crystal  space group  theory  G-modulus [GPa]
Os2TaTi  Fm-3m  ML-r2SCAN meta-GGA  111
La5Sr  P4/mmm  ML-r2SCAN meta-GGA  13.6